Estimated by a model fitted to DFT

Within ML-predicted r²SCAN, Fe migration by the vacancy mechanism in SnO2 (P42/mnm) (rutile, on Sn's site, paired with a vacancy of Sn, charge 0) is found to have a migration barrier of 3.29 eV.
Within estimated r²SCAN, In migration by the vacancy mechanism in TiC (Fm-3m) (rock-salt, on C's site, paired with a vacancy of C) is found to have a migration barrier of 5.77 eV.
Interstitial Au (Au_i) diffusion in zinc blende InP (q=+1) was studied in ML-predicted r²SCAN, where its migration barrier equals 0.65 eV.
V_In-mediated Mo_In diffusion in bixbyite In2O3 (q=-2) was studied in surrogate r²SCAN, where its migration barrier equals 2.89 eV.
Interstitial Sn (Sn_i) diffusion in zinc blende ZnTe (q=+4) was studied in ML-predicted r²SCAN, where its migration barrier equals 1.49 eV.
Interstitial Cu (Cu_i) diffusion in zinc blende BAs (q=+2) was studied in ML-estimated r²SCAN, where its migration barrier equals 1.39 eV.
Interstitial S (S_i) diffusion in zinc blende AlAs (q=0) was studied in ML-estimated HSE06, where its migration barrier equals 1.2 eV.
V_Mo-mediated Bi_Mo diffusion in bcc Mo was studied in surrogate r²SCAN, where its migration barrier equals 1.71 eV.
V_Si-mediated Au_Si diffusion in fluorite-type CoSi2 was studied in ML-predicted r²SCAN, where its migration barrier equals 1.73 eV.
Interstitial As (As_i) diffusion in rhombohedral YOF (q=-1) was studied in estimated r²SCAN, where its migration barrier equals 1.2 eV.
Within ML-estimated r²SCAN, interstitial F (F_i) diffusion in rutile TiO2 (q=+1) is found to have a migration barrier of 1.6 eV.
Within ML-estimated r²SCAN, interstitial Ba (Ba_i) diffusion in zinc blende GaAs (q=+2) is found to have a migration barrier of 1.5 eV.
Within ML-r²SCAN, V_Te-mediated O_Te diffusion in zinc blende CdTe (q=0) is found to have a migration barrier of 1.71 eV.
Y migration by the vacancy mechanism in NiSi2 (Fm-3m) (fluorite-type, on Ni's site, paired with a vacancy of Ni) was studied in surrogate r²SCAN, where its migration barrier equals 3.41 eV.
Interstitial Cr (Cr_i) diffusion in wurtzite BeO (q=+3) was studied in surrogate r²SCAN, where its migration barrier equals 1.98 eV.
Within ML-HSE06, interstitial Ar (Ar_i) diffusion in bixbyite Y2O3 (q=0) is found to have a migration barrier of 1.28 eV.
Within estimated r²SCAN, Fe migration by the interstitial mechanism in ZrSiO4 (I41/amd) (zircon-type, charge +1) is found to have a migration barrier of 0.44 eV.
Within ML-predicted r²SCAN, Ca migration by the vacancy mechanism in SiC (P63mc) (4H, on Si's site, paired with a vacancy of Si, charge -4) is found to have a migration barrier of 3.87 eV.
Ag migration by the interstitial mechanism in C (Fd-3m) (diamond-cubic, charge 0) was studied in estimated r²SCAN, where its migration barrier equals 1.76 eV.
Interstitial Co (Co_i) diffusion in hexagonal La2O3 (q=+3) was studied in estimated r²SCAN, where its migration barrier equals 1.71 eV.
Within ML-HSE06, Au migration by the interstitial mechanism in HfSiO4 (I41/amd) (zircon-type, charge +2) is found to have a migration barrier of 0.55 eV.
V_N-mediated Cu_N diffusion in rock salt ZrN was studied in ML-estimated r²SCAN, where its migration barrier equals 3.56 eV.
Within surrogate r²SCAN, interstitial Mo (Mo_i) diffusion in bulk 2H-WS2 (q=+3) is found to have a migration barrier of 1.38 eV.
Interstitial Sn (Sn_i) diffusion in orthorhombic Si2N2O (q=+2) was studied in surrogate r²SCAN, where its migration barrier equals 1.09 eV.
Interstitial Nb (Nb_i) diffusion in tetragonal SnO (q=+1) was studied in ML-r²SCAN, where its migration barrier equals 0.97 eV.
Pt migration by the interstitial mechanism in InGaAs2 (P-4m2) (ordered zinc-blende, charge 0) was studied in ML-predicted r²SCAN, where its migration barrier equals 0.5 eV.
Interstitial C (C_i) diffusion in tetragonal ZrO2 (q=+4) was studied in ML-predicted HSE06, where its migration barrier equals 1.4 eV.
V_Zn-mediated Re_Zn diffusion in zinc blende ZnS (q=-1) was studied in ML-HSE06, where its migration barrier equals 1.87 eV.
Interstitial Ga (Ga_i) diffusion in rutile GeO2 (q=+1) was studied in estimated r²SCAN, where its migration barrier equals 0.73 eV.
Interstitial Co (Co_i) diffusion in diamond-cubic Ge (q=+2) was studied in estimated r²SCAN, where its migration barrier equals 0.36 eV.
Interstitial Zr (Zr_i) diffusion in orthorhombic YF3 (q=+2) was studied in ML-r²SCAN, where its migration barrier equals 1.71 eV.
Within ML-r²SCAN, interstitial Cl (Cl_i) diffusion in bulk 2H-MoS2 (q=+1) is found to have a migration barrier of 0.72 eV.